Rough figures, taken from calculations and perturbed at random

Within approximate DFT-HSE06, F on C's site next to vanadium (V, which isn't a vacancy) on Si's site in 4H-SiC [P63mc] (remark: at or just beyond a band edge in HSE06) is found to have a charge-state transition level (2-/-) under the CBM of 0.74 eV.